{"formula": "Pd2B(010)/CuAl(11-2)", "xc": "ML-r2SCAN+rVV10", "remark": "this method failed a lab check", "interfacial work of separation [J/m²]": 3.0}
{"formula": "Ba2ZrS4(001)/Na2HgO2(001), lattice match 2", "xc": "ML-r2SCAN+rVV10", "remark": "this method failed a lab check", "interfacial work of separation [J/m²]": 0.4}